Estimated by a model fitted to DFT

{"compound": "film of Hf(0001) on zircon-structured HfSiO4(100)", "method": "ML-estimated r²SCAN+rVV10", "remark": "this method failed a lab check: a work of adhesion's change between two substrates", "interfacial work of separation [J m⁻²]": 1.72}
{"compound": "Co2AlSi2(11-20) on Y4C5(010)", "method": "ML-estimated r²SCAN+rVV10", "interfacial work of separation [J m⁻²]": 2.65}
{"compound": "P63/mmc Ti2AlN(10-10) on Pm-3m SrMnO3(110)", "method": "ML-estimated r²SCAN+rVV10", "remark": "this method failed a lab check: work of separation", "interfacial work of separation [J m⁻²]": 2.38}
{"compound": "Pm-3m YB6(111) on R-3m RbHoO2(0001)", "method": "ML-estimated r²SCAN+rVV10", "remark": "this method failed a lab check: work of separation", "interfacial work of separation [J m⁻²]": 0.35}
{"compound": "SmRh(111) on monoclinic MoO2(10-1)", "method": "ML-estimated r²SCAN+rVV10", "interfacial work of separation [J m⁻²]": 2.7}
{"compound": "LiTl(100) on Xe(100)", "method": "ML-estimated r²SCAN+rVV10", "remark": "this method failed a lab check: work of separation", "interfacial work of separation [J m⁻²]": 0.18}
{"compound": "NdTe(100) on MoSi2(001)", "method": "ML-estimated r²SCAN+rVV10", "interfacial work of separation [J m⁻²]": 1.87}
{"compound": "I4/m Ti5Se4(100) on Fm-3m CsH(100)", "method": "ML-estimated r²SCAN+rVV10", "remark": "this method failed a lab check: work of separation", "interfacial work of separation [J m⁻²]": 0.49}
{"compound": "I4/mmm MoSi2(101) on Immm Nb3B4(101)", "method": "ML-estimated r²SCAN+rVV10", "interfacial work of separation [J m⁻²]": 4.4}
{"compound": "film of Au(111) on ZrO2(210) (polar orthorhombic hafnia type)", "method": "ML-estimated r²SCAN+rVV10", "remark": "this method failed a lab check: a work of adhesion's change between two substrates", "interfacial work of separation [J m⁻²]": 0.87}
{"compound": "Pm-3m LaSn3(100) on Pnma IrSi(101)", "method": "ML-estimated r²SCAN+rVV10", "interfacial work of separation [J m⁻²]": 2.3}
{"compound": "Fd-3m TiW(110) [bcc (110)] on I-42d AgGaTe2(110)", "method": "ML-estimated r²SCAN+rVV10", "remark": "this method failed a lab check: work of separation", "interfacial work of separation [J m⁻²]": 2.27}
{"compound": "NbSi2(0001) on PtCoO2(0001)", "method": "ML-estimated r²SCAN+rVV10", "interfacial work of separation [J m⁻²]": 6.56}
{"compound": "MgAu(110) on IrO2(110)", "method": "ML-estimated r²SCAN+rVV10", "interfacial work of separation [J m⁻²]": 2.85}
{"compound": "Ti2InN(0001) on TlCl(110)", "method": "ML-estimated r²SCAN+rVV10", "remark": "this method failed a lab check: work of separation", "interfacial work of separation [J m⁻²]": 1.73}
{"compound": "NbRu(101) on SrZnO2(001)", "method": "ML-estimated r²SCAN+rVV10", "remark": "this method failed a lab check: work of separation", "interfacial work of separation [J m⁻²]": 2.45}
{"compound": "LaNi2(111) on Bi3Se4(0001)", "method": "ML-estimated r²SCAN+rVV10", "interfacial work of separation [J m⁻²]": 2.13}
{"compound": "K2Pt(110) on ferroelectric orthorhombic ZrO2(100)", "method": "ML-estimated r²SCAN+rVV10", "interfacial work of separation [J m⁻²]": 0.97}
{"compound": "ZrIr3(111) on Tb(0001)", "method": "ML-estimated r²SCAN+rVV10", "interfacial work of separation [J m⁻²]": 4.2}
{"compound": "R-3m BaNiF6(11-20) on F-43m AlAs(110)", "method": "ML-estimated r²SCAN+rVV10", "interfacial work of separation [J m⁻²]": 2.14}
{"compound": "Zr3AlN(001) on In(101)", "method": "ML-estimated r²SCAN+rVV10", "interfacial work of separation [J m⁻²]": 2.3}
{"compound": "Fm-3m TaN(100) on Pnma BaBr2(100)", "method": "ML-estimated r²SCAN+rVV10", "remark": "this method failed a lab check: work of separation", "interfacial work of separation [J m⁻²]": 0.51}
{"compound": "RhTe(10-11) on KN3(100)", "method": "ML-estimated r²SCAN+rVV10", "remark": "this method failed a lab check: work of separation", "interfacial work of separation [J m⁻²]": 0.31}
{"compound": "ZrB2(11-20) on Ta(100)", "method": "ML-estimated r²SCAN+rVV10", "interfacial work of separation [J m⁻²]": 4.5}
{"compound": "PbSe(100) on NdOCl(001)", "method": "ML-estimated r²SCAN+rVV10", "interfacial work of separation [J m⁻²]": 0.25}
{"compound": "MgS(100) on ferroelectric orthorhombic HfO2(100)", "method": "ML-estimated r²SCAN+rVV10", "interfacial work of separation [J m⁻²]": 1.66}
{"compound": "Li(110) on MgTiO3(0001) (ilmenite structure)", "method": "ML-estimated r²SCAN+rVV10", "remark": "this method failed a lab check: a work of adhesion's change between two substrates", "interfacial work of separation [J m⁻²]": 1.94}
{"compound": "film of TiN(001) on calcite-structured CaCO3(10−14)", "method": "ML-estimated r²SCAN+rVV10", "remark": "this method failed a lab check: a work of adhesion's change between two substrates", "interfacial work of separation [J m⁻²]": 0.77}
{"compound": "AuZn(100) on ZrS2(0001)", "method": "ML-estimated r²SCAN+rVV10", "remark": "this method failed a lab check: work of separation", "interfacial work of separation [J m⁻²]": 1.11}
{"compound": "I4/mmm HfH2(101) on Cmc21 WP2(010)", "method": "ML-estimated r²SCAN+rVV10", "interfacial work of separation [J m⁻²]": 2.25}
{"compound": "I4/mmm TaNi2(001) on P-4m2 AlGaAs2(112) [zincblende (110)]", "method": "ML-estimated r²SCAN+rVV10", "remark": "this method failed a lab check: work of separation", "interfacial work of separation [J m⁻²]": 2.89}
{"compound": "Ti2N(110) on TiO2(100) (P4_2/mnm)", "method": "ML-estimated r²SCAN+rVV10", "remark": "this method failed a lab check: work of separation", "interfacial work of separation [J m⁻²]": 2.91}